Typical ML-estimated thermal expansion coefficient of Zn23C6 (Fm-3m): 15.2 10⁻⁶ K⁻¹